Neither calculated nor measured, every value below is a machine-learned model's estimate of what the named method would find. Some random noise has been added.

For a defect pair in SiGe (F-43m) with interstitial Hf next to the O_i defect, the binding energy (cost of moving the two defects far apart, all species neutral) at the ML-estimated HSE06 level of theory is 0.9 eV.
In the ML-estimated HSE06 description of an extra W atom between lattice sites as a nearest neighbour of the Ag_Ge substitutional defect in germanium, the pair binding energy (energy of the isolated neutral defects minus that of the neutral pair) is 2.1 eV.
The entry for a cluster of three N and one P substituted next to a vacancy in germanium records the ML-estimated HSE06 total binding energy (fully separated minus clustered, neutral charge states throughout) as 7.16 eV.
The value we adopt for the ML-estimated HSE06 incremental binding energy (separate cluster and interstitial minus the combined complex, all neutral) of a vacancy whose nearest neighbours include three Al in germanium after capturing an extra Zn atom between lattice sites is 2.7 eV.
When Ge (Fd-3m) containing the N_i defect attached to a cluster of two S substituted next to a vacancy is treated with ML-estimated HSE06, the interstitial detachment energy (cost of moving the added interstitial far from the cluster, all species neutral) is 2.4 eV.
With the ML-estimated HSE06 functional, the interstitial binding energy (relative to the existing neutral cluster and a distant neutral interstitial, positive if bound) for the complex formed when one C atom in an interstitial position joins the Ga3V cluster in Si works out to about 4.72 eV.
Based on ML-estimated HSE06, the pairing energy (isolated neutral defects minus neutral pair, positive if bound) for the nearest-neighbour pair of one Mn atom in place of a host Ge atom and vanadium at a site normally held by Ge in SiGe, ordered as zinc blende (the real alloy is random) is estimated at about 1.59 eV.
Entry for SiGe, ordered as zinc blende (the real alloy is random) with O on the Si sublattice sitting right next to a single Hf interstitial: ML-estimated HSE06 binding energy (cost of moving the two defects far apart, all species neutral) = 3.2 eV.
The total binding energy (fully separated minus clustered, neutral charge states throughout) obtained with ML-estimated HSE06 for a vacancy decorated with one Mg and two S on adjacent substitutional sites in Ge (Fd-3m) is 6.3 eV.
Q: What is the ML-estimated HSE06 pair binding energy for interstitial S as a nearest neighbour of substitutional Zr on the Ge site in Ge (Fd-3m) (remark: all defects neutral)? A: 2.1 eV.
The predicted binding energy (drop in energy from two distant neutral defects to one neutral pair) for Li on a host lattice site directly beside one Zr atom in an interstitial position in germanium, using ML-estimated HSE06, is 2.4 eV.
Density functional theory with ML-estimated HSE06 puts the binding energy (drop in energy from two distant neutral defects to one neutral pair) for a complex of substitutional Mn on the Si site and the Y_Si substitutional defect at nearest-neighbour separation in SiGe, ordered as zinc blende (the real alloy is random) at 1.4 eV.
Turning to an extra S atom between lattice sites added to a vacancy decorated with three Sn on adjacent substitutional sites in Ge, the ML-estimated HSE06 capture energy (drop in energy on adding one neutral interstitial to the neutral cluster) amounts to about 2.6 eV.
Using ML-estimated HSE06, we find that the attachment energy (one extra neutral interstitial joining a neutral cluster, positive if bound) for a vacant site bordered by four S in substitutional positions in Ge after capturing an extra Cu atom between lattice sites is about 1.49 eV.
For reference, the ML-estimated HSE06 pair binding strength (energy by which the neutral pair lies below its separate neutral constituents) for Na substituting for Ge adjacent to an interstitial Cr atom in SiGe, ordered as zinc blende (the real alloy is random) is 2.2 eV.
